Crystal; Symmetry; System; Functional; Remark; Result
AgPd5Se8; F-43m; -; ML-r²SCAN; -; predicted Eg 0.00 eV
NbIr on InAlAs2(110); -; -; ML-r²SCAN; -; interface energy 0.95 J/m2
Ga4InLa2Pt3; P-4m2; -; ML-r²SCAN; -; B0 114 GPa
amorphous Cu56Nb26Zr18 oxide; -; -; ML-r²SCAN; a learned potential made the glass; εs 19.8
ZrH2(101) on PbSe(100); -; -; ML-r²SCAN+rVV10; this method failed a lab check; work of separation per unit area 0.99 J/m2
double-layer FeOBr; -; -; ML-r²SCAN+rVV10; this method failed a lab check; separation energy per unit area 0.232 J/m2
a-Al2O3 covered by Pt3Bi, interfacial oxygen 7 nm⁻²; -; -; ML-r²SCAN; "a learned potential made the glass; this method failed a lab check"; effective metal work function 5.77 eV
β-Al1.25In0.25Ga0.5O3/β-Al1.25Ga0.75O3 on β-Al0.75Ga1.25O3(001); -; -; an ML model of a dielectric-dependent hybrid+SOC; this method failed a lab check; VBO (β-Al1.25In0.25Ga0.5O3 relative to β-Al1.25Ga0.75O3) 0.04 eV
O12Sb5Tb3; R3; -; ML-r²SCAN; -; electron effective mass 2.21 m_e
B2Co2MnMo(10-1) surface; P21/m; -; ML-r²SCAN; -; surface energy σ 3.01 J/m2
AlLaY; P21/m; -; ML-r²SCAN; -; intrinsic resistivity at 300 K 142 micro-ohm cm
amorphous Se88Y12 oxide; -; -; ML-r²SCAN; a learned potential made the glass; formation energy E_f -1.68 eV atom⁻¹
Cu(001) coating on MgF2(100); -; -; ML-r²SCAN+rVV10 with HSE06 band edges; -; electron Schottky barrier 2.56 eV
Mg8O12V3Yb; P-3m1; -; ML-r²SCAN+U; -; B0 167 GPa
Er2Rh6Si3SrZn6; I4mm; -; ML-r²SCAN; -; ωp 3.44 eV
interface between Nb2Se3 and InP(110); -; -; ML-r²SCAN with HSE06 band edges; this method failed a lab check; electron Schottky barrier 0.43 eV
Sc4NiRh2Ag; R-3m; -; ML-r²SCAN; -; modulus of rigidity (G) 39.3 GPa
MgS/Si0.125Ge0.875 on Si0.4375Ge0.5625(110); -; -; ML-HSE06+SOC; this method failed a lab check; CBO (Si0.125Ge0.875 relative to MgS) -0.48 eV
junction between GaAsSb (Sb content 62.5%) and AlAs on In0.625Ga0.375P(001); -; -; ML-HSE06+SOC; this method failed a lab check; VBO (GaAs0.375Sb0.625 relative to AlAs) 1.31 eV
a-Ti0.48Al0.44Si0.08O1.78; -; -; an ML model of a learned potential; -; dens. 3.59 g/cm3
BiBrO2Sr; Cmcm; Pb(Bi); ML-HSE; further charges may be stable; (+1/0) level relative to the valence band maximum 0.69 eV
ordered Mg0.5Zn0.5Sn4IrRh2(001) surface; Cmmm; -; an ML model of the study of adsorption in HSE06+D4 (starting from r²SCAN's structures); -; ΔE_H* (HSE06+D4) -0.56 eV
C14H15N5S; P-1; interstitial H; ML-r²SCAN with HSE06 band edges; further charges may be stable; (+1/0) level relative to the valence band maximum 1.52 eV
a-Si0.58Y0.2Ti0.13Ca0.09O1.81; -; -; ML-r²SCAN; a learned potential made the glass; predicted band gap including tail states 3.43 eV